* Mg6VAu5 [Cmmm]: ML-r2SCAN imaginary part of the interband dielectric function at 1.5 eV 34